Estimates for ideal, clean interfaces

HoS(100) grown on Yb(111) was studied in surrogate r2SCAN+rVV10, where its W_sep equals 1.27 J/m².

CuScO2(11-20) grown on Cu2ZnSnSe4(100) was studied in surrogate r2SCAN+rVV10, where its W_sep equals 0.65 J/m².

Within surrogate r2SCAN+rVV10, TaSb2(20-1) grown on HfSe3(001) (remark: this method failed a lab check: work of separation) is found to have a W_sep of 0.37 J/m².

Within surrogate r2SCAN+rVV10, P-3m1 SrZn2As2(10-11) on I4/mcm BaTe2(112) is found to have a W_sep of 0.53 J/m².

R-3m B(11-20) on I4/mmm Pr2O2Te(101) was studied in surrogate r2SCAN+rVV10, where its W_sep equals 1.44 J/m².

HfN(100) grown on Lu2Ti2O7(100) was studied in surrogate r2SCAN+rVV10 (remark: this method failed a lab check: work of separation), where its W_sep equals 1.81 J/m².

P63/mmc Zr(0001) on Pnma CaSnO3(010) was studied in surrogate r2SCAN+rVV10 (remark: this method failed a lab check: work of separation), where its W_sep equals 5.05 J/m².

Pm-3m YPt3(111) on R-3c Fe2O3(0001) was studied in surrogate r2SCAN+rVV10 (remark: this method failed a lab check: work of separation), where its W_sep equals 2.42 J/m².

Within surrogate r2SCAN+rVV10, Fm-3m Ca(110) on C2/m Hf2Te(001) is found to have a W_sep of 1.1 J/m².

Sr2Sn(100) grown on SrCO3(101) was studied in surrogate r2SCAN+rVV10, where its W_sep equals 1.13 J/m².

Within surrogate r2SCAN+rVV10, F-43m ZnS(110) on Fd-3m Gd2Sn2O7(110) is found to have a W_sep of 0.77 J/m².

Tl(0001) on Al2O3(100) (β-gallia type) was studied in surrogate r2SCAN+rVV10 (remark: this method failed a lab check: a work of adhesion's change between two substrates), where its W_sep equals 0.45 J/m².

ScRh3(111) grown on ScAl3(100) was studied in surrogate r2SCAN+rVV10, where its W_sep equals 4.3 J/m².

Within surrogate r2SCAN+rVV10, I4/mcm Co2B(110) on Fm-3m ZrO2(111) (remark: this method failed a lab check: work of separation) is found to have a W_sep of 1.86 J/m².

Bi3Se4(0001) grown on ZrSi2(021) was studied in surrogate r2SCAN+rVV10, where its W_sep equals 0.95 J/m².

Mo5Ge3(101) grown on InBO3(10-11) was studied in surrogate r2SCAN+rVV10 (remark: this method failed a lab check: work of separation), where its W_sep equals 2.01 J/m².

Dy(10-10) grown on Nb(100) was studied in surrogate r2SCAN+rVV10, where its W_sep equals 2.85 J/m².

Within surrogate r2SCAN+rVV10, P-6m2 WC(11-20) on Cmcm Hf3AlN(001) is found to have a W_sep of 4.23 J/m².

TiSi(210) grown on MgTe2(100) was studied in surrogate r2SCAN+rVV10 (remark: this method failed a lab check: work of separation), where its W_sep equals 0.97 J/m².

Within surrogate r2SCAN+rVV10, TiTc(110) grown on Ti2GaN(0001) is found to have a W_sep of 5.02 J/m².

Cmcm CaPtO3(011) on Fm-3m PbSe(100) was studied in surrogate r2SCAN+rVV10, where its W_sep equals 1.3 J/m².

Within surrogate r2SCAN+rVV10, Fm-3m Al(100) on Pm-3m NdCd(100) is found to have a W_sep of 2.17 J/m².

Within surrogate r2SCAN+rVV10, LaZn(111) grown on LaMg2(111) is found to have a W_sep of 1.78 J/m².

Within surrogate r2SCAN+rVV10, LuMg(111) grown on PtSn2(111) is found to have a W_sep of 2.67 J/m².